Q: What does ML-r²SCAN+rVV10 give for the (110) face of Na2SrO4 (I-42d, no. 122)?
A: The valence band maximum below the vacuum level is 3.6 eV.